MgMnPd6 (I4mm), (116) surface; ML-DFT-r2SCAN; E<sub>surf</sub> 1.53 J/m2